## AlSiSe$_{2}$ in P$\bar{3}$m1, #164
ML-r2SCAN+rVV10 results
Debye temperature θ$_{D}$ from the average phonon frequency: 437 K

## Ge$_{2}$ScInO$_{6}$ in P$\bar{4}$, #81
ML-r2SCAN+U results
Debye temperature θ$_{D}$ from the average phonon frequency: 695 K

## Ra$_{3}$VO$_{4}$ in F$\bar{4}$3m, #216
ML-r2SCAN+U results
Debye temperature θ$_{D}$ from the average phonon frequency: 410 K

## FeGa$_{7}$O$_{12}$ in P$\bar{1}$, #2
ML-r2SCAN results
Debye temperature θ$_{D}$ from the average phonon frequency: 737 K

## CaAl$_{4}$O$_{7}$ in C2, #5
ML-r2SCAN results
Debye temperature θ$_{D}$ from the average phonon frequency: 899 K

## MgSn$_{2}$O$_{5}$ in C2/c, #15
ML-r2SCAN results
Debye temperature θ$_{D}$ from the average phonon frequency: 726 K

## Sr$_{3}$CaY$_{6}$O$_{13}$ in Pnma, #62
ML-r2SCAN results
Debye temperature θ$_{D}$ from the average phonon frequency: 547 K

## MnZnTe$_{3}$ in I4/mmm, #139
ML-r2SCAN+rVV10 results
Debye temperature θ$_{D}$ from the average phonon frequency: 215 K

## CrMo$_{4}$O$_{8}$ in P6$_{3}$/mmc, #194
ML-r2SCAN results
Debye temperature θ$_{D}$ from the average phonon frequency: 748 K

## BaSrZrNbO$_{6}$ in P4mm, #99
ML-r2SCAN results
Debye temperature θ$_{D}$ from the average phonon frequency: 563 K

## TaOI3 in C2/m
ML-r2SCAN+rVV10 results
Debye temperature θ$_{D}$ from the average phonon frequency: 318 K

## Mg2Cd in Fd-3m
ML-r2SCAN results
Debye temperature θ$_{D}$ from the average phonon frequency: 287 K

## Cs$_{2}$P$_{2}$S$_{6}$ in Immm, #71
ML-r2SCAN+rVV10 results
Debye temperature θ$_{D}$ from the average phonon frequency: 445 K

## BaLa$_{2}$O$_{4}$ in Pnma, #62
ML-r2SCAN results
Debye temperature θ$_{D}$ from the average phonon frequency: 427 K

## Bi(SeO3)Cl in Pnma
ML-r2SCAN results
Debye temperature θ$_{D}$ from the average phonon frequency: 539 K

## YAl$_{3}$ in Cmcm, #63
ML-r2SCAN results
Debye temperature θ$_{D}$ from the average phonon frequency: 417 K

## CdZr$_{2}$O$_{5}$ in Cmcm, #63
ML-r2SCAN results
Debye temperature θ$_{D}$ from the average phonon frequency: 633 K

## LaIrSn$_{5}$ in P4/mmm, #123
ML-r2SCAN results
Debye temperature θ$_{D}$ from the average phonon frequency: 199 K

## ZnMoF6 in R-3
ML-r2SCAN+U results
Debye temperature θ$_{D}$ from the average phonon frequency: 517 K

## CeOI in P4/nmm, #129
ML-r2SCAN+U results
Debye temperature θ$_{D}$ from the average phonon frequency: 357 K

## Cs$_{2}$NaRh(CN)$_{6}$ in P2$_{1}$/c, #14
ML-r2SCAN results
Debye temperature θ$_{D}$ from the average phonon frequency: 943 K

## Be$_{4}$B$_{6}$O$_{12}$S in I$\bar{4}$3m, #217
ML-r2SCAN results
Debye temperature θ$_{D}$ from the average phonon frequency: 1309 K

## V$_{2}$Fe$_{10}$Sn$_{2}$O$_{11}$F$_{21}$ in P2$_{1}$/m, #11
ML-r2SCAN+U results
Debye temperature θ$_{D}$ from the average phonon frequency: 607 K

## MgGa$_{2}$Se$_{2}$S$_{2}$ in C2, #5
ML-r2SCAN results
Debye temperature θ$_{D}$ from the average phonon frequency: 389 K

## Mg$_{3}$AsCl$_{3}$ in Pm$\bar{3}$m, #221
ML-r2SCAN+rVV10 results
Debye temperature θ$_{D}$ from the average phonon frequency: 350 K

## BaAlP$_{5}$S$_{2}$ in P2$_{1}$2$_{1}$2$_{1}$, #19
ML-r2SCAN+rVV10 results
Debye temperature θ$_{D}$ from the average phonon frequency: 511 K

## BaCdOS in Cmcm, #63
ML-r2SCAN+U results
Debye temperature θ$_{D}$ from the average phonon frequency: 349 K

## C$_{4}$H$_{10}$ClN in Pnma, #62
ML-r2SCAN+rVV10 results
Debye temperature θ$_{D}$ from the average phonon frequency: 2153 K

## TlHoTe2 in R-3m
ML-r2SCAN+rVV10 results
Debye temperature θ$_{D}$ from the average phonon frequency: 157 K

## Zn7Hg7As2Se3S14 in P1
ML-r2SCAN+rVV10 results
Debye temperature θ$_{D}$ from the average phonon frequency: 325 K

## NbRu$_{2}$ in Immm, #71
ML-r2SCAN results
Debye temperature θ$_{D}$ from the average phonon frequency: 314 K

## Ca3AuN3 (calcium gold nitride) in Cmcm
ML-r2SCAN results
Debye temperature θ$_{D}$ from the average phonon frequency: 549 K